Estimated by a model fitted to DFT

zinc blende Si0.5Ge0.5 in No. 216, nearest-neighbor C_Si–C_i pair, compositionally ordered alloy
functional: ML-estimated hybrid DFT (HSE06)
binding energy Eb ((C_Si–C_i)⁺¹ formed from C_Si⁰ + C_i⁺¹, positive = bound): 1.26 eV

diamond cubic elemental silicon, nearest-neighbor Bi_Si–Li_i pair
functional: surrogate hybrid DFT (HSE06)
remark: shallow levels aren't counted
(+2/+1) charge transition level below the CBM: 0.36 eV

3C-SiC, diffusion of C-site Mn via C vacancies, 1+ charge state
functional: estimated DFT (r2SCAN)
migration barrier: 5.7 eV

hafnium(IV) oxide (HfO2) in No. 14, tungsten hopping between interstitial positions, monoclinic, charge state +1
functional: ML-DFT (r2SCAN)
migration barrier: 2.97 eV